1. C16H10Cl2F4N2 (space group P-1): ML-r2SCAN+rVV10 average electron effective mass 5.0 m_e
2. AsF6HK2 (space group P1, no. 1): ML-r²SCAN average electron effective mass 2.8 m_e
3. Ba3S6ScY (space group R-3c, no. 167): ML-r2SCAN+rVV10 average electron effective mass 1.30 m_e
4. Ba9Pb3S16Sn4 (space group P2_1, no. 4): ML-r2SCAN+rVV10 average electron effective mass 0.95 m_e
5. F6Li3Tl (space group P2_1/c, no. 14): ML-r2SCAN+rVV10 average electron effective mass 0.98 m_e
6. C10H3Cl6NO (space group P21): ML-r²SCAN average electron effective mass 5.6 m_e
7. CuH6K2Li (space group P-3m1, no. 164): ML-r²SCAN average electron effective mass 0.69 m_e
8. Ca2CuI2O2 (space group P-1, no. 2): ML-r2SCAN+rVV10 average electron effective mass 4.6 m_e
9. Ga4O19Sc4Sr8 (space group Cm, no. 8): ML-r²SCAN average electron effective mass 1.14 m_e
10. CaZn2Br6·6H2O (space group C2/m, no. 12): ML-r2SCAN+rVV10 average electron effective mass 0.41 m_e
11. CoNb2O8Sn (space group C2/m, no. 12): ML-r2SCAN+U average electron effective mass 1.44 m_e
12. C20H22F6Te2In (space group P-1, no. 2): ML-r2SCAN+rVV10 average electron effective mass 4.8 m_e